Calculated results with some random noise added

compound & space group & case & theory & remark & transition level above valence band (0/-1) [eV] \\
\hline
4H-SiC & P63mc & complex of a vacancy on the Si site and an O interstitial & approximate HSE06 & v_Si–O_i(0) can rearrange into a lower defect; v_Si–O_i can rearrange into a lower defect & 1.6 \\